compound & theory & remark & work of separation [J/m²] \\
\hline
PrScO$_{3}$(100)/NiSi(001) & ML-r²SCAN+rVV10 & this method failed a lab check & 1.94 \\
NaHF$_{2}$(01$\bar{1}$2)/RuGa$_{2}$(010), coincidence cell 2 & ML-r²SCAN+rVV10 & this method failed a lab check & 0.36 \\